ML estimates (not first-principles results):

Calculations on SnFe2MnN (space group P4/mmm, #123) with ML-r2SCAN yield a least unscreened plasma energy over polarisations of 3.13 eV.
With ML-r2SCAN, we obtain for CaY2Zr4Zn (space group R-3m) a least unscreened plasma energy over polarisations of 2.03 eV.
With ML-r2SCAN, we obtain for SnPt2SrSb (space group P21/m, #11) a least unscreened plasma energy over polarisations of 3.45 eV.
With ML-r2SCAN, we obtain for Au2Pt3Pd4 (space group C2/m, #12) a least unscreened plasma energy over polarisations of 4.36 eV.
Calculations on Cu2Si3 (space group P-3m1) with ML-r2SCAN yield a least unscreened plasma energy over polarisations of 5.01 eV.
Calculations on LaMg2AgAu4 (space group R-3m) with ML-r2SCAN yield a least unscreened plasma energy over polarisations of 3.46 eV.
Calculations on AlZnSn2 (space group R3m, #160) with ML-r2SCAN+rVV10 yield a least unscreened plasma energy over polarisations of 6.04 eV.
With ML-r2SCAN, we obtain for Al4PdCo3 (space group P4/mmm, #123) a least unscreened plasma energy over polarisations of 3.90 eV.
Calculations on TiV4Mn5 (space group P4/mmm) with ML-r2SCAN yield a least unscreened plasma energy over polarisations of 3.30 eV.
With ML-r2SCAN, we obtain for Hf2RhBa2 (space group C2/m, #12) a least unscreened plasma energy over polarisations of 1.39 eV.
Calculations on Rh3Ni2Cr3Ti8S24 (space group Pm-3, #200) with ML-r2SCAN yield a least unscreened plasma energy over polarisations of 1.03 eV.
With ML-r2SCAN, we obtain for ordered Ti2Se2.5S0.5 (space group C2/m, #12) a least unscreened plasma energy over polarisations of 0.94 eV.
With ML-r2SCAN, we obtain for Ir3Mo2Mg (space group P4/mmm, #123) a least unscreened plasma energy over polarisations of 5.70 eV.
With ML-r2SCAN, we obtain for Sn21TcCo7Nb7Ta (space group P-6m2, #187) a least unscreened plasma energy over polarisations of 1.46 eV.
Calculations on Hf6Zn2Bi4Ru25Pt3 (space group P4/mmm) with ML-r2SCAN yield a least unscreened plasma energy over polarisations of 1.60 eV.
Calculations on MgSc2N (space group R-3m, #166) with ML-r2SCAN yield a least unscreened plasma energy over polarisations of 1.66 eV.